Properties predicted by machine learning for known or invented materials (not first-principles results).

Crystal  Space group  System  Functional  Remark  Result
KNa<sub>2</sub>Mg<sub>2</sub>ZnSb<sub>3</sub>  P4/nmm, #129  -  ML-HSE  -  electronic contribution to the dielectric constant 8.3
In<sub>0.125</sub>Ga<sub>0.875</sub>Sb/In<sub>0.125</sub>Al<sub>0.1875</sub>Ga<sub>0.6875</sub>Sb heterojunction, coherently strained to (110)-oriented GaSb  -  -  ML-HSE06+SOC  this method failed a lab check  barrier height for holes going from In<sub>0.125</sub>Ga<sub>0.875</sub>Sb to In<sub>0.125</sub>Al<sub>0.1875</sub>Ga<sub>0.6875</sub>Sb 0.08 eV
a-SiO<sub>2</sub>–MgO (93 mol% SiO<sub>2</sub>, 7 mol% MgO)  -  -  ML-HSE  a learned potential made the glass  predicted E<sub>gap</sub> (incl. tail states) 6.00 eV
Pb3Sn on amorphous ZrO2 with 4.5 O/nm² between them  -  -  ML-r²SCAN  a learned potential made the glass; this method failed a lab check  gate electrode EWF 4.62 eV
orthorhombic Zr<sub>3</sub>N<sub>4</sub>(100) on top of cubic C(100)  -  -  ML-r²SCAN+rVV10 with HSE06 band edges  -  barrier height for holes going from Zr<sub>3</sub>N<sub>4</sub> to C -0.48 eV
Pt-doped Rh at 850 K  -  -  ML-r²SCAN  -  GB segregation free energy -0.21 eV
Ge<sub>3</sub>N<sub>4</sub>(210) surface  Fd-3m, #227  from the bulk band edges  ML-r²SCAN  -  ionization potential (IP) 6.47 eV
film of NbPd<sub>3</sub> on InAs(001)  -  -  ML-r²SCAN with HSE06 band edges  this method failed a lab check  n-SBH -0.31 eV
Tl<sub>2</sub>Cu(CrS<sub>4</sub>)<sub>2</sub>·6H<sub>2</sub>O  P2<sub>1</sub>/c, #14  -  ML-r²SCAN  -  compression modulus 21.8 GPa
amorphous Al74Pb15B11 oxynitride with 47% N  -  -  ML-r²SCAN+rVV10  a learned potential made the glass  volumetric mass density 4.10 g/cc
CaAgPt  Imm2  -  ML-r²SCAN  -  formation energy per atom -0.63 eV/atom
film of HfIr<sub>3</sub> on Si(111), with segregated Zn  -  -  ML-r²SCAN with HSE06 band edges  this method failed a lab check  n-SBH 0.63 eV